Estimates for ideal, clean interfaces

{"compound": "calcium cyanamide (011̄2)/strontium metaniobate (010) stack", "method": "ML-estimated r2SCAN+rVV10", "ideal work of separation (W_sep) [J/m²]": 0.8}
{"compound": "titanium monoboride (101) (FeB type) covered by lead (111)", "method": "ML-estimated r2SCAN+rVV10", "remark": "this method has passed no lab check, and failed one on pairs that react", "separation work [J/m²]": 1.94}
{"compound": "R-3m BaGeF6(11-20) on Cmcm SnSe(111)", "method": "ML-estimated r2SCAN+rVV10", "ideal work of separation (W_sep) [J/m²]": 0.23}
{"compound": "Mo-terminated trimolybdenum silicide (110) (A15 type) covered by cobalt aluminide (110)", "method": "ML-estimated r2SCAN+rVV10", "remark": "this method has passed no lab check, and failed one on pairs that react", "separation work [J/m²]": 4.49}
{"compound": "P21/m Pt6Si5(001) on P63/mmc InSe(0001)", "method": "ML-estimated r2SCAN+rVV10", "remark": "this method failed a lab check: work of separation", "ideal work of separation (W_sep) [J/m²]": 0.62}
{"compound": "BaO-terminated barium zirconate (001) (cubic perovskite type) covered by molybdenum (110)", "method": "ML-estimated r2SCAN+rVV10", "remark": "this method failed a lab check: a work of adhesion's change between two substrates", "separation work [J/m²]": 0.86}
{"compound": "R-3m RbLaO2(0001) on Fm-3m Rb2SnCl6(111)", "method": "ML-estimated r2SCAN+rVV10", "ideal work of separation (W_sep) [J/m²]": 0.34}
{"compound": "Fm-3m KBr(100) on P63/mmc GaSe(0001)", "method": "ML-estimated r2SCAN+rVV10", "ideal work of separation (W_sep) [J/m²]": 0.2}
{"compound": "Fd-3m ZnFe2O4(110) on Immm RbO(001)", "method": "ML-estimated r2SCAN+rVV10", "ideal work of separation (W_sep) [J/m²]": 0.85}
{"compound": "zirconium carbide (001) (rock salt type) covered by rhodium (001)", "method": "ML-estimated r2SCAN+rVV10", "remark": "this method has passed no lab check, and failed one on pairs that react", "separation work [J/m²]": 3.72}
{"compound": "ceria (110)/CaGeN₂ (110) stack", "method": "ML-estimated r2SCAN+rVV10", "ideal work of separation (W_sep) [J/m²]": 1.79}
{"compound": "Imm2 Cu2SnTe3(010) on Immm Rb2PtS2(001)", "method": "ML-estimated r2SCAN+rVV10", "remark": "this method failed a lab check: work of separation", "ideal work of separation (W_sep) [J/m²]": 0.39}
{"compound": "Nb₃B₂ (111)/dinickel boride (110) stack", "method": "ML-estimated r2SCAN+rVV10", "ideal work of separation (W_sep) [J/m²]": 4.85}
{"compound": "InGaSb₂ (001) [zincblende (100)]/hafnium diselenide (0001) stack", "method": "ML-estimated r2SCAN+rVV10", "ideal work of separation (W_sep) [J/m²]": 0.31}
{"compound": "Ag₃Sn (001)/titanium carbide (100) stack", "method": "ML-estimated r2SCAN+rVV10", "ideal work of separation (W_sep) [J/m²]": 1.59}
{"compound": "P-421c Pd4Se(100) on Fd-3m MgAl2O4(110)", "method": "ML-estimated r2SCAN+rVV10", "remark": "this method failed a lab check: work of separation", "ideal work of separation (W_sep) [J/m²]": 1.34}
{"compound": "RuAl(110) on V-ended SrVO3(001) (cubic perovskite structure)", "method": "ML-estimated r2SCAN+rVV10", "remark": "this method has passed no lab check, and failed one on pairs that react", "separation work [J/m²]": 1.92}
{"compound": "Cu₃Sn (021)/LaCu₂ (0001) stack", "method": "ML-estimated r2SCAN+rVV10", "ideal work of separation (W_sep) [J/m²]": 2.41}
{"compound": "nickel ditelluride (0001)/gadolinium niobate (110) stack", "method": "ML-estimated r2SCAN+rVV10", "remark": "this method failed a lab check: work of separation", "ideal work of separation (W_sep) [J/m²]": 0.4}
{"compound": "MgCu₂ (111)/tetragonal zirconia (001) stack", "method": "ML-estimated r2SCAN+rVV10", "remark": "this method failed a lab check: work of separation", "ideal work of separation (W_sep) [J/m²]": 1.22}
{"compound": "BaNb₄O₆ (100)/BaNb₇O₉ (001) stack", "method": "ML-estimated r2SCAN+rVV10", "ideal work of separation (W_sep) [J/m²]": 3.22}
{"compound": "cubic niobium nitride (100)/holmium monosulfide (100) stack", "method": "ML-estimated r2SCAN+rVV10", "ideal work of separation (W_sep) [J/m²]": 1.41}
{"compound": "Zr₅Al₃C (0001)/MnPd (110) stack", "method": "ML-estimated r2SCAN+rVV10", "ideal work of separation (W_sep) [J/m²]": 3.42}
{"compound": "Sr₂GeSe₄ (100)/indium phosphide (110) stack", "method": "ML-estimated r2SCAN+rVV10", "ideal work of separation (W_sep) [J/m²]": 0.75}